Provenance: each value below was estimated by a machine-learned model emulating the named method, and none was calculated or measured. Some random noise has been added.

Turning to niobium at an interstitial site sitting between the Ni2Si (Co2Si type) film and the Ge(001) surface (remark: an idealized interface), the ML-estimated DFT (r2SCAN) minimum segregation energy (interface minus semiconductor interior, at the most favourable site) amounts to -3.00 eV.
Within the ML-estimated hybrid DFT (HSE06) approximation, the binding energy (positive = bound) for neutral pair from neutral constituents for a C interstitial paired with Re on the Si site in zinc-blende Si0.5Ge0.5 (an ordered alloy) takes the value 2.21 eV.
In this work, the pair binding energy (isolated defects minus complex) for neutral defects for Ag on Mg's site next to F on O's site in MgO (Fm-3m) at the ML-estimated hybrid DFT (HSE06) level is 5.6 eV.
We report the ML-estimated DFT (r2SCAN) relaxed separation work for the Mo(110)/V-terminated V3Si(001) boundary decorated with carbon at 0.42 monolayer coverage (remark: not checked against measurements) as 4.0 J m⁻².
ML-estimated hybrid DFT (HSE06) puts the pair binding energy (positive if bound) for neutral pair from neutral constituents for the N_O-Naᵢ complex in alpha-Al₂O₃ (No. 167) at 5.1 eV.
The entry for WO3(010) coated with Re(0001), with 4.5 atoms of oxygen per square nanometre at the boundary (remark: this method failed a lab check: a work of adhesion's change between two substrates) records the ML-estimated r2SCAN+rVV10 relaxed work of separation (cost per unit area of detaching the film, with the impurity on the more favourable face) as 0.78 J m⁻².
The entry for a defect pair of substitutional cadmium on the indium site and substitutional ruthenium on the indium site (Cd_In–Ru_In) in zinc-blende InP (F-43m) records the ML-estimated hybrid DFT (HSE06) pair binding energy (neutral pair from neutral constituents, energy cost of separating the pair) as 0.14 eV.
The ML-estimated hybrid DFT (HSE06) result for the total association energy (energy released when the vacancy and all dopants come together, all species neutral) of the vacancy-dopant cluster Te2B2V in Si is 7.3 eV.
